Compound; Symmetry; System; Functional; Remark; Result
glassy Te0.6Nb0.31Ta0.09O2.2; -; -; ML-r2SCAN meta-GGA; a learned potential made the glass; dielectric constant κ (static) 25.3
Ag2 Cu1 Sc1; I-4m2; -; ML-r2SCAN meta-GGA; -; predicted energy gap 0.00 eV
a-SiO2/a-HfO2 heterostructure with a ternary oxide interlayer of 50 cation% Gd and 50 cation% Y; -; -; ML-r2SCAN meta-GGA; "a learned potential made the glass; this method failed a lab check; the HfO2 is largely crystalline"; ΔVt -0.425 V
glassy HfZrOxNy (Hf:Zr = 61:39, O:N = 53:47); -; -; ML-r2SCAN meta-GGA; a learned potential made the glass; dielectric constant κ (static) 26.8
monolayer MoSi2N4 on TaS2; -; -; ML-r²SCAN+rVV10 with HSE06 band edges; this method failed a lab check; Schottky barrier height for electrons 1.99 eV
1L-arsenene/ZrSiS interface; -; -; ML-r²SCAN+rVV10; -; unrelaxed W_sep 0.27 J m⁻²
amorphous SiO2/HfO2 with an oxide layer of 75% Li and 25% Ba; -; -; ML-r2SCAN meta-GGA; "a learned potential made the glass; this method failed a lab check; the HfO2 is largely crystalline"; ΔVt -1.066 V
Zr(0001) in contact with LiTaO3(10−10); -; -; ML-r²SCAN+rVV10 with HSE06 band edges; -; Schottky barrier height for electrons 0.69 eV
As2 H3 N1 Zn6; P2_1/m; -; ML-r2SCAN meta-GGA; -; predicted energy gap 0.64 eV
Hf3Cu/a-HfSiO4; -; -; ML-r2SCAN meta-GGA; a learned potential made the glass; rigid work of separation 2.80 J m⁻²
1L-WSi2N4/ZrC(100) interface; -; -; ML-r²SCAN+rVV10; -; unrelaxed W_sep 0.38 J m⁻²
Si(110)/Au2Ga interface, with interfacial Sb; -; -; ML-r2SCAN meta-GGA; -; γ_int 0.49 J m⁻²
Ca1 P1 S1 Y1; Pmmn; point defect Ca_i; ML-DD-RSH-CAM; further charges may be stable; charge-state transition level (+/0) referenced to the VBM 1.18 eV
In0.9375Al0.0625As0.9375Sb0.0625/Zn0.1875Cd0.8125Se on InP(001); -; -; ML-HSE06+SOC; this method failed a lab check; band offset VBM(In0.9375Al0.0625As0.9375Sb0.0625) − VBM(Zn0.1875Cd0.8125Se) 0.96 eV
CdIn4P4Se; R3m; Mg on In's site; ML-HSE06 hybrid DFT; further charges may be stable; charge-state transition level (0/-) referenced to the VBM 0.03 eV
β-In0.5Al1.5O3/β-Ga0.75Al1.25O3 heterojunction on β-Al1.25Ga0.75O3(001); -; -; an ML model of a dielectric-dependent hybrid+SOC; this method failed a lab check; band offset CBM(β-Al1.25Ga0.75O3) − CBM(β-Al1.5In0.5O3) 0.47 eV